Estimates, from a fitted model

# ML-estimated Debye temperature θ_D [K]; ML-estimated melting point [K]; ML-estimated highest zone-centre phonon frequency [cm⁻¹]
Mn2Ga2Mo4C2S13: 315 1276 746
NaIn6BiHO15: 364 1462 1041
Sr2Fe3(AsO)2: 287 1627 471
Fe0.96Co0.04: 461 1671 312
La3FeSn2Ge7: 263 1214 242
PrCr3GeS8: 343 1492 420
Re0.15Mo0.85: 432 2627 268
Zr2Ni0.9Fe0.1 (space group I4/mcm): 226 1338 218
Cr2Ge0.98Si0.02C: 472 1622 626
LaAl0.1Ni4.9: 365 1619 301
Ir0.58Rh0.36Se1.2S0.8: 269 1390 382
Na2Rh3As3: 264 1260 296
Fe0.75Ni0.25B2S4: 438 1210 797
La2Ti2Sb2OF2 (space group I4/mmm): 252 1757 450
FeNbTaN3 (space group Fm-3m): 511 2049 663
LuCaSi2: 370 1778 359
BaPt2N2: 238 1672 732
Mg2AlNi5B2: 462 1456 639
As2Pd2Y: 264 1541 263
SmZrTi: 217 1427 212
Cd2Cu: 239 733 172
LiAs2Fe3P: 328 1168 434
CdAs2S4: 203 750 388
Ir3B: 293 1860 541
Sr2CuSe0.18W0.82O6: 364 1866 866
EuAs2Ru2: 245 1624 276
TaNO4 (space group Cmcm): 292 993 1390
LaNi2P1.88Ge0.12: 419 1827 334
HfOs2Pt10 (space group Cmcm): 265 1980 204
B4SeTm: 530 2335 966
Rb2Mn3Se4: 176 1325 239
Ba4Co6Te9SeS2: 196 1272 325